Estimated by a model fitted to DFT

TiN(100) covered by HgIn(101̄4) / estimated r²SCAN+rVV10 / work per unit area to separate the interface into two free surfaces: 1 J/m2
CuZn(110)/W5Si3-structured W₅Si₃(101) stack / estimated r²SCAN+rVV10 (remark: this method has passed no lab check, and failed one on pairs that react) / reversible work per unit area to separate the interface into two free surfaces: 3.13 J/m2